Properties predicted by machine learning for possibly hypothetical materials

When CaY2HfSe6 [Fdd2, no. 43] is calculated with ML-r²SCAN+rVV10 and r²SCAN, the total infrared intensity is 3504 km/mol.

We ran ML-r²SCAN and HSE06 on CsMgScF6 [Imma, no. 74] and found that its total infrared intensity is 2752 km/mol.

We ran ML-DFT-r2SCAN on Si7GeTe8Pt8O48 [P-31c, no. 163] and found that its total infrared intensity is 33652 km/mol.

When RbRa4Sb3O [I4/mcm, no. 140] is calculated with ML-r²SCAN+rVV10 and r²SCAN, the total infrared intensity is 2516 km/mol.

When K2AgPS4 [C2/c, no. 15] is calculated with ML-r²SCAN+rVV10 and r²SCAN, the total infrared intensity is 2004 km/mol.

We ran ML-r²SCAN and HSE06 on Ba2SrTeO6 [P-1, no. 2] and found that its total infrared intensity is 6442 km/mol.

When K2LiNbSe4 [Fddd, no. 70] is calculated with ML-r²SCAN+rVV10 and r²SCAN, the total infrared intensity is 1286 km/mol.

We ran ML-r²SCAN+rVV10 and HSE06 on Rb2MnS2 [Ibam, no. 72] and found that its total infrared intensity is 888 km/mol.

We ran ML-r²SCAN+U and HSE06 on SnP2O6 [C2/m] and found that its total infrared intensity is 8247 km/mol.

We ran ML-r²SCAN+U and PBEsol+U on Ca2Gd2NiMnO8 [Cm, no. 8] and found that its total infrared intensity is 12529 km/mol.

We ran ML-r²SCAN+rVV10 and r²SCAN on Zn4TeSeS2 [P2/m] and found that its total infrared intensity is 1907 km/mol.

We ran ML-r²SCAN and HSE06 on La2Al2ZnCuO8 [P2/m, no. 10] and found that its total infrared intensity is 10536 km/mol.